Surrogate-model predictions

surrogate HSE06 predicts that a complex of a F interstitial and a Co interstitial in diamond cubic Si in Fd-3m (remark: shallow levels aren't counted) has a (0/2+) defect level above the top of the valence band of 0.26 eV.

ML-HSE06 predicts that a complex of a H interstitial and a Te-for-O substitution in theta-Al2O3 in C2/m has a pairing energy for (Te(O)-H(i))[2+] from Te(O)[+] + H(i)[+] (positive = bound) of -0.14 eV.

ML-HSE06 gives a complex of a Nb-for-W substitution and a Fe-for-W substitution in tungstenite (WS2) in P63/mmc a pairing energy for (Fe(W)-Nb(W))[-] from Fe(W)[0] + Nb(W)[-] (positive = bound) of -0.07 eV.

estimated HSE06 predicts that As migration by the interstitial mechanism in SiC in F-43m (3C, charge 0) has a migration barrier of 1.63 eV.